We used a machine-learned model to estimate what the named method would give for every value below; these are not calculations or measurements. Some random noise has been added.

The ML-predicted HSE06 functional places the binding energy (cost of moving the two defects far apart, all species neutral) for Zn at an interstitial site in the first coordination shell of the Ti interstitial in Si (Fd-3m) at 1.4 eV.
Next is Li occupying one Ge site adjacent to the Pt_Si substitutional defect in SiGe, ordered as zinc blende (the real alloy is random), where ML-predicted HSE06 puts the defect-pair binding energy (all species neutral, positive for attraction) at about 2.5 eV.
At the ML-predicted HSE06 level, the trapping energy (energy released when the neutral cluster binds one more neutral interstitial) for an interstitial N atom added to a vacancy whose nearest neighbours include three Se in Ge (Fd-3m) is about 1.4 eV.
System: an extra Na atom between lattice sites and Na occupying one Si site in adjacent positions in the silicon lattice; functional: ML-predicted HSE06; pair dissociation energy (energy needed to split the neutral pair into isolated neutral defects): 2.1 eV.
For a cluster of one Se and three Sn substituted next to a vacancy in Si, the ML-predicted HSE06 cluster binding energy (isolated neutral vacancy and dopants minus the neutral cluster) is 5.14 eV.
For the W interstitial bound to a vacant site bordered by three As in substitutional positions in Ge, ML-predicted HSE06 gives the trap binding energy (last interstitial only, all species neutral, positive if trapped) as about 2.3 eV.
Within the ML-predicted HSE06 approximation, the total neutral-cluster binding energy for a vacancy whose nearest neighbours include two Ga in Si (Fd-3m) takes the value about 2.8 eV.
[ML-predicted HSE06] The total binding energy (energy released on assembling the neutral cluster from isolated neutral defects) for a dopant-vacancy complex of composition As3SnV in Ge (Fd-3m) is 4.88 eV.
ML-predicted HSE06 puts the binding energy (cost of moving the two defects far apart, all species neutral) for substitutional Ni on the Si site as a nearest neighbour of the Ru_i defect in SiGe at about 1.84 eV.
The ML-predicted HSE06 prediction for the binding energy (cost of moving the two defects far apart, all species neutral) of an interstitial vanadium atom as a nearest neighbour of an extra B atom between lattice sites in Si is 1.8 eV.
